Machine-learning estimates, not calculations

Formula; Functional; Remark; Work of separation [J/m²]
HfC(100) (Fm-3m) grown on Nb2B3(010) (Cmcm); ML-predicted r²SCAN+rVV10; -; 5.31
Bi2Ir2O7(100) (Fd-3m) grown on MnSe(100) (Fm-3m); ML-predicted r²SCAN+rVV10; this method failed a lab check: work of separation; 1.18
ScRh3(100) (Pm-3m) grown on Pb2ZrTiO6(100) (I4mm) [perovskite (110)]; ML-predicted r²SCAN+rVV10; this method failed a lab check: work of separation; 2.37
Sc2C(0001) (P-3m1) grown on TaIrTe4(001) (Pmn21); ML-predicted r²SCAN+rVV10; -; 1.78